# Output of a DFT surrogate (not first-principles results)

When NiCu6Ba2O9 (Pnma, orthorhombic) is calculated with ML-r2SCAN, the effective mass of holes is 2.03 m0.

When amorphous SiO2/HfO2 with an oxide layer of 75% Na and 25% Be is calculated with ML-r2SCAN (remark: a learned potential made the glass; this method failed a lab check; the HfO2 is largely crystalline), the shift in threshold voltage is -1.317 V.

When Al3Ba2PtZr3 (P-62m, hexagonal) is calculated with ML-r2SCAN, the G-modulus is 29.7 GPa.

When the SrHf0.5Ti0.5O3–BaSn0.5Ge0.5O3 heterointerface, pseudomorphic on Ba0.5Sr0.5HfO3(001) is calculated with an ML model of a dielectric-dependent hybrid + spin-orbit coupling (remark: this method failed a lab check), the valence band offset ΔE_v (positive if lower in BaSn0.5Ge0.5O3) is -0.10 eV.

When RhCuSe2S2 (P2_1/c, monoclinic) is calculated with ML-r2SCAN, the formation energy from the elements is -0.36 eV per atom.

We ran ML-r²SCAN+rVV10 on Ba2SeF2 (I4/mmm) and found that its effective mass of holes is 1.22 m0.

We ran ML-r²SCAN+rVV10 with HSE06 band edges on Ba(110) on top of Y2SiO5(001) and found that its n-type SBH is 1.73 eV.

We ran ML-r2SCAN on Ag4Hf (I4/m, tetragonal) and found that its G-modulus is 39.5 GPa.